Estimated by a model fitted to DFT

## monoclinic HfO2, one H atom in an interstitial position as a nearest neighbour of an extra Na atom between lattice sites
ML-HSE06 results
complex binding energy, H_i(+1) + Na_i(+1) → H_i–Na_i(+2): -0.09 eV